Values estimated by a neural network for materials that may not exist (not first-principles results)

ML-HSE06 gives Ba3MgGe4Pd4O20 [P1, #1] an electronic permittivity of 4.13.